Approximate values from a learned model.

Q: What does ML-DFT-r2SCAN give for PrOI (space group P4/nmm) (remark: 4f levels left out)?
A: The predicted band gap E_g is 4.15 eV.

Task: estimate the ML-r²SCAN with HSE06 band edges result for InAs(001) contacted by HfC (remark: this method failed a lab check).
Answer: n-type barrier height -0.52 eV

Task: estimate the ML-r²SCAN+rVV10 result for rhombohedral Ce₃In₃ZrSe₈ (space group R3̄m) (remark: without LO-TO splitting).
Answer: ω_max(Γ) 196 cm-1

Q: What does ML-r²SCAN+rVV10 give for the (010) surface of CsYMgTe3 (space group Cmcm)?
A: The IP is 3.14 eV.

Q: What does ML-DFT-HSE06 give for monoclinic SrMn₃S₄ (space group P2/c)?
A: The predicted band gap E_g is 2.88 eV.

Task: estimate the ML-DFT-r2SCAN result for cubic NbMoZn₄ (space group F4̄3m).
Answer: plasma energy 3.09 eV

Task: estimate the ML-r²SCAN+rVV10 result for a R3̄m B₆O(011̄2)/Fm3̄m Co₂FeGa(100) junction, coincidence cell 2 (remark: this method failed a lab check).
Answer: W_sep 4.25 J m⁻²

Task: estimate the ML-HSE06 + SOC result for In0.3125Ga0.6875As0.75Sb0.25/In0.3125Al0.5Ga0.1875As on InP(001) (remark: this method failed a lab check).
Answer: valence band discontinuity ΔE_v (positive if higher in In₀.₃₁₂₅Ga₀.₆₈₇₅As₀.₇₅Sb₀.₂₅) 0.48 eV

Task: estimate the ML-DFT-r2SCAN result for Bi in Ru at 600 K.
Answer: GB segregation free energy -1.05 eV

Q: What does ML-r²SCAN with HSE06 band edges give for Si(110) contacted by Rh₂Ge, with interfacial Pt (remark: this method failed a lab check)?
A: The n-type barrier height is 0.72 eV.

Task: estimate the ML-DFT-HSE06 result for As incorporated on the S sublattice in tetragonal GeS₂ (space group I4̄2d) (remark: further charges may be stable).
Answer: charge-state transition level (1-/0) referenced to the VBM 2.00 eV

Task: estimate the ML-r²SCAN+rVV10 result for the (1 0 0) face of monoclinic Ca₂SnSeS₃ (space group Cm).
Answer: IP 5.91 eV